Approximate values from a learned model for known or invented materials (not simulated directly).

Crystal & Functional & Remark & Electron barrier from the first layer into the second [eV] \\
\hline
In0.4375Al0.4375Ga0.125As0.0625Sb0.9375/In0.625Ga0.375As on InAs(001) & ML-HSE06 with spin–orbit coupling & this method failed a lab check & -1.2 \\
CdSeTe (87.5% Te)/CdTe heterostructure, strained to In$_{0.875}$Ga$_{0.125}$Sb (001) & ML-HSE06 with spin–orbit coupling & this method failed a lab check & 0.1 \\
InGaAs (12.5% In)/AlAs heterostructure, strained to InP (001) & ML-HSE06 with spin–orbit coupling & this method failed a lab check & 0.5 \\
AlSb/In$_{0.25}$Al$_{0.75}$As$_{0.6875}$Sb$_{0.3125}$ heterostructure, strained to InAs (001) & ML-HSE06 with spin–orbit coupling & this method failed a lab check & -0.3 \\
In$_{0.0625}$Al$_{0.75}$Ga$_{0.1875}$As$_{0.75}$P$_{0.25}$/Hg$_{0.125}$Zn$_{0.875}$S$_{0.0625}$Se$_{0.9375}$ heterostructure, strained to Si (110) & ML-HSE06 with spin–orbit coupling & this method failed a lab check & -0.1 \\
Si0.09375Ge0.90625/Si0.6875Ge0.3125 on Ge(110) & ML-HSE06 with spin–orbit coupling & this method failed a lab check & -0.3 \\
Zn0.0625Mg0.9375S0.75Se0.25/Ge on Ge(001) & ML-HSE06 with spin–orbit coupling & this method failed a lab check & -0.4 \\
HgZnTe (56.25% Hg)/Hg$_{0.25}$Cd$_{0.625}$Mg$_{0.125}$Te heterostructure, strained to CdTe (001) & ML-HSE06 with spin–orbit coupling & this method failed a lab check & 0.3 \\